ML-r2SCAN meta-GGA gives CrTeAs (space group Pn-3m) (at 300 K) a phononic part of the thermal conductivity of 11.6 W/m·K.
ML-r2SCAN+U gives NdFeTeO$_6$ (space group P$\bar{3}$1c, #163) (temperature: 300 K) a phononic part of the thermal conductivity of 6.7 W/m·K.
ML-r2SCAN meta-GGA predicts that scandium niobate (space group I$\bar{4}$, #82) (temperature: 300 K) has a phononic part of the thermal conductivity of 2.72 W/m·K.
ML-r2SCAN+rVV10 gives Mg4Te3Se (space group P-4m2) (at 300 K) a phononic part of the thermal conductivity of 10.1 W/m·K.
ML-r2SCAN meta-GGA predicts that MgBeGa$_4$S$_8$ (space group P2$_1$, #4) (temperature: 300 K) has a phononic part of the thermal conductivity of 9.5 W/m·K.
ML-r2SCAN meta-GGA gives Zr$_2$Sn$_3$RuO$_{12}$ (space group R$\bar{3}$m, #166) (temperature: 300 K) a phononic part of the thermal conductivity of 11.2 W/m·K.
ML-r2SCAN meta-GGA predicts that Zr9SnGe2O24 (space group P-1) (at 300 K) has a phononic part of the thermal conductivity of 4.0 W/m·K.
ML-r2SCAN meta-GGA predicts that LAO (space group Imma, #74) (temperature: 300 K) has a phononic part of the thermal conductivity of 9.7 W/m·K.
ML-r2SCAN meta-GGA predicts that Ca$_2$NI (space group R$\bar{3}$m, #166) (temperature: 300 K) has a phononic part of the thermal conductivity of 4.4 W/m·K.
ML-r2SCAN+rVV10 predicts that K$_3$BiSe$_3$ (space group P2$_1$3, #198) (temperature: 300 K) has a phononic part of the thermal conductivity of 0.46 W/m·K.
ML-r2SCAN+U gives K3TiO4 (space group Fmm2) (at 300 K) a phononic part of the thermal conductivity of 1.47 W/m·K.
ML-r2SCAN+rVV10 gives ZnSrSeS (space group R3m, #160) (temperature: 300 K) a phononic part of the thermal conductivity of 3.26 W/m·K.